Task: estimate the ML-r2SCAN result for In₅H₅S₆O₄ (space group P1).
Answer: B/G ratio 2.1

Task: estimate the ML-r2SCAN result for P6SbSe2 (space group I4mm).
Answer: B/G ratio 1.7

Q: What does ML-r2SCAN give for Ca2Ir2In3 (space group C2/m)?
A: The B/G ratio is 2.3.

Q: What does ML-r2SCAN give for Ca2Co3CuSi2 (space group P3m1)?
A: The B/G ratio is 1.8.